Please note that all values here are machine-learned estimates of the indicated method's results, not actual calculations or measurements. Some random noise has been added.

For TiO₂ (110) (rutile type) covered first with 10.5 Al atoms per square nanometre and then with Ga (010) (remark: this method failed a lab check: a work of adhesion's change between two substrates), the work of separation after relaxation at the ML-r2SCAN+rVV10 level of theory is about 1.78 J/m^2.
Note on the CuAu (101)/TiSi₂ (010) (C49 type) interface after the addition of 8.8 H atoms per square nanometre (remark: not checked against measurements): relaxed work of separation (cost per unit area of detaching the film, with the impurity on the more favourable face) with ML-r2SCAN is about 1.2 J/m^2.
The ML-r2SCAN value of the relaxed interfacial work of separation for the TiN (001)/fluorite-type CaF₂ (110) junction incorporating 0.11 ML of Mn (remark: not checked against measurements) is about 0.68 J/m^2.
Question: For the CuZn (110)-on-TaN (001) (rock salt type) interface carrying Al at an areal density of 12.1 nm^-2 (remark: not checked against measurements), what is the impurity-modified work of separation in ML-r2SCAN? Answer: 1.7 J/m^2.
Estimated film-substrate work of separation (including relaxation, with the impurity remaining on the surface where it is more stable) for a layer of CuAu (101) on a substrate of HfO₂ (101) (tetragonal zirconia type) with 8.9e14 F atoms per square centimetre sandwiched between them (remark: this method failed a lab check: a work of adhesion's change between two substrates) (ML-r2SCAN+rVV10): 1.46 J/m^2.
Applied to zircon-type YVO₄ (100) covered first with C at 0.67 monolayer coverage and then with Au (111) (remark: not checked against measurements), ML-r2SCAN gives the relaxed work of separation (cost per unit area of detaching the film, with the impurity on the more favourable face) as 0.0 J/m^2.
With the ML-r2SCAN functional, the relaxed work of separation (cost per unit area of detaching the film, with the impurity on the more favourable face) for the Sb (0001)/TaN-terminated TaN (112̄1) (ε-TaN type) junction incorporating an amount of F equivalent to 0.89 ML (remark: not checked against measurements) works out to 0.0 J/m^2.
In the ML-r2SCAN description of the RuAl (110)/orthorhombic perovskite-type YAlO₃ (100) stack with S impurities at 1.2e15 cm⁻² between the layers (remark: not checked against measurements), the impurity-modified work of separation is 0.2 J/m^2.
Density functional theory with ML-r2SCAN+rVV10 puts the work of separation after relaxation for the Rh (111)/delafossite-type PdCoO₂ (011̄2) interface with a sheet density of 1.2e15 B atoms per cm² (remark: this method has passed no lab check, and failed one on pairs that react) at 2.9 J/m^2.
Property: relaxed work of adhesion; system: a layer of CoAl (110) on a substrate of WSi-terminated W5Si3-type W₅Si₃ (110) with Si at a dose of 5.2e14 cm^-2 sandwiched between them (remark: not checked against measurements); ML-r2SCAN value: 2.45 J/m^2.
The ML-r2SCAN+rVV10 relaxed separation energy per unit area for the Ru (0001)/Zr-terminated aluminium diboride-type ZrB₂ (0001) stack with 6.4 F atoms per square nanometre between the layers (remark: this method has passed no lab check, and failed one on pairs that react) is 1.34 J/m^2.
As for Ag (001) on Si-terminated A15-type V₃Si (111) with C at a coverage of 1 ML between them (remark: this method has passed no lab check, and failed one on pairs that react), the relaxed separation work with ML-r2SCAN+rVV10 comes out at about 1.63 J/m^2.
For NiAl (110)/fluorite-type CoSi₂ (111) with F at 13.3 atoms per nm² between film and substrate (remark: not checked against measurements), we find the ML-r2SCAN interfacial work of separation to be 0.4 J/m^2.
